Estimated by a model fitted to DFT

- hexagonal La2O3 (P-3m1), Se on O's site next to interstitial Na: ML-estimated hybrid DFT (HSE06) complex binding energy for Se_O⁰ + Na_i¹⁻ -> (Se_O–Na_i)¹⁻ (positive = bound) 0.44 eV
- monoclinic HfO2 (P21/c), In on Hf's site next to Nb on Hf's site: estimated hybrid DFT (HSE06) complex binding energy for In_Hf¹⁻ + Nb_Hf⁰ -> (In_Hf–Nb_Hf)¹⁻ (positive = bound) 0.07 eV
- wurtzite AlN (P63mc), Fe on Al's site next to interstitial Ni: ML-estimated hybrid DFT (HSE06) complex binding energy for Fermi level at the valence band maximum (positive = bound) -0.2 eV
- hexagonal gallium nitride, cadmium-tellurium pair (Cd_Ga–Te_N): ML-predicted hybrid DFT (HSE06) complex binding energy for Cd_Ga⁰ + Te_N¹⁺ -> (Cd_Ga–Te_N)¹⁺ (positive = bound) 1.13 eV
- β-silicon carbide, bismuth-oxygen pair (Bi_Si–O_Si): ML-hybrid DFT (HSE06) complex binding energy for Bi_Si¹⁺ + O_Si⁰ -> (Bi_Si–O_Si)¹⁺ (positive = bound) 0.97 eV
- monoclinic zirconium dioxide (P21/c), molybdenum-copper pair (Mo_Zr–Cu_i): ML-hybrid DFT (HSE06) complex binding energy for Fermi level at the conduction band minimum (positive = bound) 0.43 eV
- zircon-type ZrSiO4, phosphorus-tantalum pair (P_O–Ta_Si): estimated hybrid DFT (HSE06) complex binding energy for neutral pair from neutral constituents (positive = bound) 3.4 eV
- CuAu-I ordered InGaAs2, silicon-titanium pair (Si_Ga–Ti_Ga), an ordered alloy: ML-estimated hybrid DFT (HSE06) complex binding energy for Si_Ga¹⁺ + Ti_Ga¹⁺ -> (Si_Ga–Ti_Ga)²⁺ (positive = bound) -0.28 eV
- α-quartz GeO2 (P3121), Al on Ge's site next to Cu on Ge's site: ML-predicted hybrid DFT (HSE06) complex binding energy for Al_Ge¹⁻ + Cu_Ge⁰ -> (Al_Ge–Cu_Ge)¹⁻ (positive = bound) 0.9 eV
- zinc-blende aluminum arsenide, scandium-vacancy pair (Sc_Al–V_As): ML-hybrid DFT (HSE06) complex binding energy for Fermi level at the valence band maximum (positive = bound) 0.34 eV
- wurtzite zinc oxide (P63mc), sulfur-sodium pair (S_O–Na_i): ML-predicted hybrid DFT (HSE06) complex binding energy for S_O⁰ + Na_i¹⁺ -> (S_O–Na_i)¹⁺ (positive = bound) 0.11 eV
- c-silicon, gold-beryllium pair (Au_Si–Be_Si): ML-predicted hybrid DFT (HSE06) complex binding energy for Au_Si¹⁺ + Be_Si²⁻ + h⁺ -> (Au_Si–Be_Si)⁰ (positive = bound) 1.66 eV
- zinc-blende GaAs (F-43m), Be on Ga's site next to In on Ga's site: estimated hybrid DFT (HSE06) complex binding energy for Fermi level at the valence band maximum (positive = bound) 0.02 eV
- zinc-blende indium phosphide (F-43m), molybdenum-selenium pair (Mo_In–Se_P): surrogate hybrid DFT (HSE06) complex binding energy for Mo_In¹⁻ + Se_P¹⁺ -> (Mo_In–Se_P)⁰ (positive = bound) 0.69 eV
- anatase titanium dioxide (I41/amd), niobium-phosphorus pair (Nb_Ti–P_Ti): ML-predicted hybrid DFT (HSE06) complex binding energy for Nb_Ti¹⁺ + P_Ti¹⁺ -> (Nb_Ti–P_Ti)²⁺ (positive = bound) 0.06 eV
- cubic boron arsenide, tantalum-vacancy pair (Ta_B–V_B): ML-hybrid DFT (HSE06) complex binding energy for Fermi level in the middle of the gap (positive = bound) 2.16 eV
- beta-gallium(III) oxide (C2/m), indium-fluorine pair (In_Ga–F_i): estimated hybrid DFT (HSE06) complex binding energy for Fermi level at the host's own trapped hole's level (positive = bound) 0.04 eV
- ceria (cerium dioxide) (Fm-3m), tellurium-yttrium pair (Te_O–Y_Ce): estimated hybrid DFT (HSE06) complex binding energy for Te_O⁰ + Y_Ce¹⁻ -> (Te_O–Y_Ce)¹⁻ (positive = bound) 0.66 eV
- alpha-Al2O3 (R-3c), B on Al's site next to a vacancy of O: ML-estimated hybrid DFT (HSE06) complex binding energy for B_Al¹⁺ + V_O²⁺ -> (B_Al–V_O)³⁺ (positive = bound) 0.77 eV
- molybdenite (molybdenum disulphide) (P63/mmc), selenium-silicon pair (Se_S–Si_Mo): surrogate hybrid DFT (HSE06) complex binding energy for Se_S⁰ + Si_Mo²⁻ -> (Se_S–Si_Mo)²⁻ (positive = bound) -0.02 eV
- rock-salt magnesium oxide, sulfur-yttrium pair (S_O–Y_Mg): ML-predicted hybrid DFT (HSE06) complex binding energy for S_O⁰ + Y_Mg⁰ -> (S_O–Y_Mg)⁰ (positive = bound) 0.17 eV
- InGaZnO4 (P2/m), As on Ga's site next to K on Zn's site, an ordered alloy: ML-estimated hybrid DFT (HSE06) complex binding energy for As_Ga²⁺ + K_Zn¹⁻ -> (As_Ga–K_Zn)¹⁺ (positive = bound) 0.88 eV
- C-type scandia, bromine-fluorine pair (Br_O–F_i): ML-predicted hybrid DFT (HSE06) complex binding energy for Br_O¹⁺ + F_i¹⁺ -> (Br_O–F_i)²⁺ (positive = bound) 1.36 eV
- bixbyite indium(III) oxide, calcium-fluorine pair (Ca_In–F_O): ML-estimated hybrid DFT (HSE06) complex binding energy for Ca_In¹⁻ + F_O¹⁺ -> (Ca_In–F_O)⁰ (positive = bound) 0.73 eV
- diamond-cubic Ge (Fd-3m), Be on Ge's site next to interstitial O: ML-estimated hybrid DFT (HSE06) complex binding energy for Be_Ge²⁻ + O_i⁰ + 2 h⁺ -> (Be_Ge–O_i)⁰ (positive = bound) 0.5 eV
- alpha-quartz SiO2 (P3221), As on Si's site next to P on O's site: ML-hybrid DFT (HSE06) complex binding energy for As_Si¹⁺ + P_O¹⁻ -> (As_Si–P_O)⁰ (positive = bound) 3.37 eV
- hexagonal boron nitride, lithium-nickel pair (Li_i–Ni_i): ML-hybrid DFT (HSE06) complex binding energy for Li_i¹⁺ + Ni_i⁰ -> (Li_i–Ni_i)¹⁺ (positive = bound) 0.44 eV
- 2H-tungsten diselenide (P63/mmc), chlorine-zinc pair (Cl_Se–Zn_W): surrogate hybrid DFT (HSE06) complex binding energy for Cl_Se¹⁺ + Zn_W²⁻ -> (Cl_Se–Zn_W)¹⁻ (positive = bound) 1.59 eV
- 2H-tungsten disulfide (P63/mmc), oxygen at an interstitial site adjacent to vanadium at an interstitial site: ML-predicted hybrid DFT (HSE06) complex binding energy for O_i⁰ + vanadium_i²⁺ -> (O_i–vanadium_i)²⁺ (positive = bound) 0.46 eV
- zinc-blende cadmium telluride, chlorine-titanium pair (Cl_Te–Ti_Cd): surrogate hybrid DFT (HSE06) complex binding energy for Fermi level at the conduction band minimum (positive = bound) 0.42 eV
- rutile SnO2 (P42/mnm), Se on O's site next to a vacancy of Sn: surrogate hybrid DFT (HSE06) complex binding energy for Se_O³⁺ + V_Sn⁰ -> (Se_O–V_Sn)³⁺ (positive = bound) 6.75 eV
- tetragonal STO (I4/mcm), iron-hydrogen pair (Fe_Ti–H_i): ML-predicted hybrid DFT (HSE06) complex binding energy for Fermi level in the middle of the gap (positive = bound) 0.08 eV